Surrogate-model predictions

ML-estimated HSE06 predicts that a complex of Cu at an interstitial site and an interstitial F atom at nearest-neighbour separation in bixbyite In2O3 (Ia-3) has a neutral-state association energy of 2.35 eV.
surrogate HSE06 gives Ta on Al's site next to Te on As's site in zinc-blende AlAs a binding energy (positive if they attract) (between neutral defects) of 0.37 eV.
surrogate HSE06 gives Ag on Si's site next to Si on N's site in β-Si3N4 a binding energy (positive if they attract) (Ag_Si(0) + Si_N(+2) → Ag_Si–Si_N(+2)) of 6.59 eV.
surrogate HSE06 predicts that the P-on-Y substitution next to substitutional Lu on the Y site in cubic Y2O3 (Ia-3) has a binding energy (positive if they attract) (between neutral defects) of 0.22 eV.
ML-predicted HSE06 gives an interstitial H atom next to the Se-on-O substitution in α-quartz SiO2 (P3221) a fixed-charge binding energy (q = +1) of 0.43 eV.
ML-estimated r2SCAN predicts that the -2 state of Ag_Zn with a neighbouring V_Zn in ZnTe (zinc-blende) has a migration barrier of 1.27 eV.
ML-HSE06 predicts that a nearest-neighbor pair of K substituting for B and substitutional As on the N sublattice in cubic BN (remark: shallow levels aren't counted) has a transition level above valence band (0/-1) of 2.95 eV.
ML-estimated HSE06 gives the nearest-neighbour pair of the Cd_Ga substitutional defect and one F atom in place of a host O atom in β-Ga2O3 a pair binding energy (Cd_Ga(-1) + F_O(+1) → Cd_Ga–F_O(0)) of 0.81 eV.
estimated HSE06 gives interstitial Li in the first coordination shell of an interstitial Cr atom in monoclinic HfO2 (P21/c) a pair binding energy (Cr_i(-1) + Li_i(+1) → Cr_i–Li_i(0)) of 0.56 eV.
surrogate HSE06 predicts that Cl on P's site next to Ga on P's site in zinc-blende InP has a stabilization energy of the pair in Cl_P(+2) + Ga_P(-2) → Cl_P–Ga_P(0) of 1.22 eV.
ML-HSE06 predicts that Se in place of one As atom paired with a Cr interstitial in zinc-blende GaAs (remark: shallow levels aren't counted) has a ε(+2/+1) referenced to the valence band edge of 0.54 eV.
ML-HSE06 gives P on the W sublattice and interstitial Mn on neighbouring sites in bulk 2H-WS2 (remark: shallow levels aren't counted) a ε(+1/0) above the valence band maximum of 1.23 eV.
surrogate HSE06 gives a fluorine atom at an interstitial site beside a B_Si substitution in 4H-SiC (remark: shallow levels aren't counted) a (0/-2) level measured from the valence band maximum of 2.16 eV.
estimated r2SCAN gives interstitially diffusing Ta, q = +3 in rutile TiO2 a migration enthalpy of 1.73 eV.
surrogate HSE06 predicts that the nearest-neighbour configuration of one La atom in place of a host Zn atom and interstitial F in InGaZnO4 (P2/m) (an ordered alloy) (remark: shallow levels aren't counted) has a transition level for +1/0 relative to the VBM of 0.53 eV.
ML-HSE06 predicts that a complex of one N atom in place of a host O atom and an interstitial Na atom at nearest-neighbour separation in Si2N2O (Cmc21) (remark: shallow levels aren't counted) has a ε(+1/0) measured down from the conduction band edge of 5.52 eV.
ML-HSE06 gives an extra H atom between lattice sites as a nearest neighbour of an extra Cr atom between lattice sites in diamond cubic Si (Fd-3m) a neutral complex dissociation energy of 2.1 eV.
ML-predicted HSE06 predicts that a complex of Fe at an Al site and Ga in place of one Al atom in alpha-Al2O3 (R-3c) has a binding energy (positive if they attract) (Fe_Al(-1) + Ga_Al(0) → Fe_Al–Ga_Al(-1)) of 0.02 eV.
ML-HSE06 gives the +1 state of Br_F bound to a nearest-neighbour F vacancy in orthorhombic YF3 a migration energy of 1.49 eV.
ML-predicted HSE06 predicts that the +1 state of Pd(i) in GaSb (zinc-blende) has a migration energy of 0.22 eV.
ML-estimated HSE06 gives Si occupying one Hf site adjacent to Ga at a site normally held by Si in HfSiO4 (I41/amd) (remark: shallow levels aren't counted) a thermodynamic -2/-3 level above the valence band of 5.84 eV.
ML-estimated HSE06 gives an interstitial Cu atom next to the Al-on-Zr substitution in monoclinic ZrO2 (P21/c) a neutral-state association energy of 4.8 eV.
estimated HSE06 predicts that the P vacancy with Ti at a site normally held by Ga as its nearest neighbour in zinc-blende GaP has a pair binding energy for a Fermi level at mid-gap of 1.07 eV.
surrogate r2SCAN predicts that vacancy-mediated phosphorus diffusion in MgO (Fm-3m) (rock-salt, on O's site, paired with a vacancy of O, charge +3) has a migration enthalpy of 2.59 eV.